Machine-learning estimates for possibly hypothetical materials (not calculations):

crystal & symmetry & system & theory & remark & result \\
\hline
R-3c Al2O3(0001) on F-43m GaP(110) & - & - & ML-r²SCAN+rVV10 & this method failed a lab check & ideal work of separation 0.8 J m-2 \\
(211)-oriented HfSi surface & Pnma & - & ML-r²SCAN+rVV10 & - & surface energy γ 2.1 J m-2 \\
Rb2VCl4F & P4/mmm & - & ML-HSE06 & - & predicted bandgap energy 3.3 eV \\
Ca12Be4Si3SnO28 & Pm & - & ML-r2SCAN & - & shear elastic modulus 51 GPa \\
MgS0.5625Se0.4375/Si on GaAs(001) & - & - & ML-HSE06 + spin-orbit coupling & this method failed a lab check & conduction-band offset (Si minus MgS0.5625Se0.4375) -0.8 eV \\
Pb(111) on KCl(001) (rock salt structure) & - & - & ML-r²SCAN+rVV10 with HSE06 band edges & - & φBn 2.9 eV \\
Ag6Ir & R-3m & silver–iridium anti-site defect pair, charge: 0 & ML-r2SCAN & - & ΔE for site exchange of a nearby atom pair -0.1 eV \\
Sr2V4Fe2CoSn4 & P3m1 & - & ML-r2SCAN & - & shear elastic modulus 37 GPa \\
MgBe3Se4 & P-43m & (100) surface, from the bulk band edges & ML-r²SCAN+rVV10 & - & valence band maximum below the vacuum level 6.0 eV \\
interface of AgTa0.75Sb0.25O3 with AgNbO3, (001) orientation, at the in-plane lattice constant of BiAl0.75Lu0.25O3 & - & - & an ML model of a dielectric-dependent hybrid + spin-orbit coupling & this method failed a lab check & conduction-band offset (AgNbO3 minus AgTa0.75Sb0.25O3) -0.9 eV \\
interface of ZnSe with AlAs0.6875Sb0.3125, (110) orientation, at the in-plane lattice constant of InP & - & - & ML-HSE06 + spin-orbit coupling & this method failed a lab check & conduction-band offset (AlAs0.6875Sb0.3125 minus ZnSe) 0.6 eV \\
MgAl2C2 & P-3m1 & B-on-Mg substitution & ML-HSE06 & further charges may be stable & acceptor ionization energy (0/1−) 2.0 eV \\
UIrS4 & P2/m & interstitial Cl & an ML model of the study of a defect (r²SCAN+rVV10, against HSE06's band edges) & further charges may be stable & mid-gap defect formation energy in the most favourable chemical-potential limit 1.8 eV \\
orthorhombic Cu3Sn(001)/tetragonal InGaAs2(001) [zincblende (100)] & - & - & ML-r²SCAN+rVV10 with HSE06 band edges & this method failed a lab check & φBn 0.2 eV \\
Ag2ZnGeTe3S & Cm & Te antisite on the S site, under the most favorable growth conditions for the defect & ML-r²SCAN+rVV10 with HSE06 band edges & further charges may be stable & energy of defect formation with the Fermi level at the gap centre 0.0 eV \\
SmTiNb3S8 & P-1 & - & ML-PBEsol & 4f levels left out & predicted bandgap energy 0.0 eV \\